compound; theory; remark; ideal work of separation (W_sep) [J m-2]
I4_1/amd tin(101)/I-42d copper indium diselenide (101) interface; ML-r2SCAN+rVV10; this method failed a lab check; 0.71
Fd-3m carbon(110)/R-3m boron subarsenide (01-12) interface; ML-r2SCAN+rVV10; this method failed a lab check; 3.99
Cmce potassium peroxide (010)/F-43m cadmium selenide (110) interface; ML-r2SCAN+rVV10; this method failed a lab check; 0.39
P4/mmm titanium aluminide (101)/Pnma lead bromide (001) interface; ML-r2SCAN+rVV10; this method failed a lab check; 0.93
Pm-3m VTc(100) on P-3m1 La2O3(0001); ML-r2SCAN+rVV10; this method failed a lab check; 2.09
P-43m copper vanadium selenide (110)/Pnma Cr3C(010) interface; ML-r2SCAN+rVV10; this method failed a lab check; 2.81
I4/mcm TlSe(110) on I4/mmm Sr2TiO4(001); ML-r2SCAN+rVV10; this method failed a lab check; 0.44
R-3 sodium bismuthate (0001)/P4_2/mnm zinc fluoride (110) interface; ML-r2SCAN+rVV10; this method failed a lab check; 0.31
Cmcm zirconium digermanide (010)/Pm-3m SrHg(110) interface; ML-r2SCAN+rVV10; this method failed a lab check; 1.92
P-3m1 lanthanum oxide (0001)/Fd-3m silicon(100) interface; ML-r2SCAN+rVV10; this method failed a lab check; 1.31
Fm-3m gold(111)/Ama2 Sr2SnS4(010) interface, coincidence cell 2; ML-r2SCAN+rVV10; this method failed a lab check; 0.68
Pnnm iron diarsenide (010)/Fd-3m germanium(110) interface, coincidence cell 4; ML-r2SCAN+rVV10; this method failed a lab check; 1.71
Pm-3m LaPd3(100) on P63/mmc InSe(0001); ML-r2SCAN+rVV10; this method failed a lab check; 1.24
Fm-3m potassium hexafluorosilicate (110)/P4/mmm NbIr(101) interface; ML-r2SCAN+rVV10; this method failed a lab check; 0.68
R-3 CrGeTe3(0001) on Im-3m Na(111); ML-r2SCAN+rVV10; this method failed a lab check; 0.97
P6/mmm aluminum diboride (0001)/Fd-3m silicon(110) interface, coincidence cell 2; ML-r2SCAN+rVV10; this method failed a lab check; 2.51
Pmmn RuB2(001) on P42/mnm RuO2(110), fit 3; ML-r2SCAN+rVV10; this method failed a lab check; 2.65
P2_13 RuGe(110)/Pm-3m barium stannate (110) interface; ML-r2SCAN+rVV10; this method failed a lab check; 1.85
P4/nmm SmSF(001)/Pnnm iron diarsenide (101) interface; ML-r2SCAN+rVV10; this method failed a lab check; 1.07
I4_1/amd tin(100)/Pm-3m NbIr3(110) interface, coincidence cell 3; ML-r2SCAN+rVV10; this method failed a lab check; 3.86
I4_1md niobium phosphide (001)/P-6m2 tungsten carbide (10-10) interface; ML-r2SCAN+rVV10; this method failed a lab check; 5.24
I4/mmm TiAl3(112) on C2/m Nb2Se(100); ML-r2SCAN+rVV10; this method failed a lab check; 2.07
P6_3mc cadmium sulfide (0001)A/Fd-3m zinc aluminate (110) interface; ML-r2SCAN+rVV10; this method failed a lab check; 1.14
Pm-3m MgPd(111)/Fd-3m LaPt2(110) interface; ML-r2SCAN+rVV10; this method failed a lab check; 2.96